Estimates, from a fitted model

Columns: ML-estimated lattice constant c [Å]; ML-estimated enthalpy of formation [eV/atom]; ML-estimated thermal conductivity [W/(m K)]
As5Ce3Ti (P6_3/mcm), 6.2, -1.36, 2.65
CoNa2Sb2Se8Sr (P-3m1), 11.5, -0.74, 0.58
RbSbCl6 (rubidium hexachloroantimonate(V)) (R-3), 14.2, -1.26, 0.92
BaC8K2N8Pt2 (P4/mmm), 9.1, -0.17, 2.13
Ge2La3NbO14Sr3 (P321), 5.2, -3.13, 1.21
BNPrPt (P4/nmm), 8.9, -1.14, 11.4
MnMo3O8Pb (P6_3mc), 11.7, -1.93, 3.27
Ag9As7Ba2Mn3 (P-6), 5.3, -0.33, 0.67
AgAsNa (P6_3/mmc), 11.1, -0.30, 1.40
SVZr2 (P63/mmc), 10.5, -0.95, 10.6
Ba4OP2 (I4/mmm), 18.4, -1.64, 0.85
Cl2K3NaNb2O6 (P-3m1), 9.3, -2.54, 1.49
Ag3C6K2NaO6 (P-31m), 9.2, -0.81, 1.41
FeGaS7Y3 (P6_3), 6.0, -1.77, 1.43
CaFeGe (P4/nmm), 6.7, -0.41, 3.63
SbBr5 (antimony(V) bromide) (P6_3/mmc), 11.5, -0.47, 0.81